ML-HSE predicts that Ag₄Re₇(AsF₆)F₄₂ [P1] has a predicted band gap with spin-orbit coupling of 2.20 eV. ML-r²SCAN gives CsSiF5 [Imm2] a hole density of states mass of 17.0 m_e. ML-r²SCAN gives Sc₄SbPSe₂ [P2/m] a mean interband ε2 from 800 to 2500 nm of 7.8. ML-r²SCAN gives RuZrNi10 [Pmmm] a spin polarisation of current of 19 %. ML-r²SCAN + SOC gives Sr2YAlS5 [Cmc21] a valence spin splitting of 0.01 meV. ML-r²SCAN+rVV10 predicts that BrF [Cmcm] has a vibrational free energy (1000 K) of -423 meV/atom. ML-r²SCAN gives ZnCN₂ [R3̄m] an ionic permittivity of 12.8. ML-r²SCAN gives SiAu₂Zn₈ [Immm] a states at Fermi level with spin-orbit coupling of 0.232 per eV per atom.